amorphous Si0.49Al0.4Y0.11O1.745 by an ML model of a learned potential => ρ 2.76 g/cm³
P21/m TaS3(10-1) on R3m InSe(0001) by ML-r2SCAN+rVV10 (remark: this method failed a lab check) => work of separation per unit area 0.24 J/m²